Estimated by a model fitted to DFT

P-4m2 InGaSb2(001) [zincblende (100)] on P63mc BeO(11-20)
functional: surrogate r2SCAN+rVV10
work of interfacial separation: 0.49 J/m^2

P63/mmc Zr2InN(0001) on Pa-3 RuTe2(111)
functional: surrogate r2SCAN+rVV10
remark: this method failed a lab check: work of separation
work of interfacial separation: 3.43 J/m^2

PtTe2(0001) [P-3m1] on a ZrSi2(010) [Cmcm] substrate
functional: surrogate r2SCAN+rVV10
work of interfacial separation: 1.79 J/m^2

Pbam Ru5Si3(010) on Fm-3m ScSe(100)
functional: surrogate r2SCAN+rVV10
work of interfacial separation: 2.68 J/m^2

Zr(0001) [P63/mmc] on a La2O2Se(0001) [P-3m1] substrate
functional: surrogate r2SCAN+rVV10
remark: this method failed a lab check: work of separation
work of interfacial separation: 1.73 J/m^2

NbP(101) [I41md] on a NaI(100) [Fm-3m] substrate
functional: surrogate r2SCAN+rVV10
remark: this method failed a lab check: work of separation
work of interfacial separation: 0.48 J/m^2

P4/mmm SrNb4O6(001) on Pnma CsPbBr3(010)
functional: surrogate r2SCAN+rVV10
remark: this method failed a lab check: work of separation
work of interfacial separation: 0.96 J/m^2

MgAg(111) [Pm-3m] on a Te2O5(100) [P21] substrate
functional: surrogate r2SCAN+rVV10
remark: this method failed a lab check: work of separation
work of interfacial separation: 3.61 J/m^2

Pd(001) coating on SiO2(100) (rutile type)
functional: surrogate r2SCAN+rVV10
remark: this method failed a lab check: a work of adhesion's change between two substrates
work of separation (WoS): 0.52 J/m^2

Ni(001) coating on ilmenite-structured MgTiO3(0001)
functional: surrogate r2SCAN+rVV10
remark: this method failed a lab check: a work of adhesion's change between two substrates
work of separation (WoS): 0.98 J/m^2

Fm-3m Al(100) on Immm Nb3B4(101)
functional: surrogate r2SCAN+rVV10
work of interfacial separation: 3.65 J/m^2

Hf5Te4(110) [I4/m] on a Fe3Al(100) [Fm-3m] substrate
functional: surrogate r2SCAN+rVV10
work of interfacial separation: 2 J/m^2